1. Fe2Ge2O7 (space group C2/m), (111) surface: ML-r2SCAN estimated Eg(surface) 2.37 eV
2. TaCsP2(110) surface (space group C2/c): ML-r2SCAN+rVV10 estimated Eg(surface) 1.11 eV
3. SnGaInTe(11-1) surface (space group Cc): ML-r2SCAN+rVV10 estimated Eg(surface) 0.22 eV
4. ZnHgTe2(001) surface (space group P-4m2): ML-r2SCAN+rVV10 estimated Eg(surface) 0.51 eV
5. AgIO2F2(111) surface (space group Cmcm): ML-r2SCAN+rVV10 estimated Eg(surface) 2.91 eV
6. CrYTe3(121) surface (space group Pnma): ML-r2SCAN estimated Eg(surface) 0.05 eV
7. C16H18OS(001) surface (space group P-1): ML-r2SCAN estimated Eg(surface) 2.82 eV
8. AgCuBiF6 (space group C2/c), (001) surface: ML-r2SCAN estimated Eg(surface) 1.08 eV
9. MoLa2O6(110) surface (space group P4_2/mnm): ML-r2SCAN estimated Eg(surface) 2.10 eV
10. Ga4GeO8(001) surface (space group C2/m): ML-r2SCAN estimated Eg(surface) 1.70 eV
11. ScCuGeSeS2(010) surface (space group Cmcm): ML-r2SCAN estimated Eg(surface) 0.72 eV
12. TiAg2S3(100) surface (space group C2/m): ML-r2SCAN+rVV10 estimated Eg(surface) 0.61 eV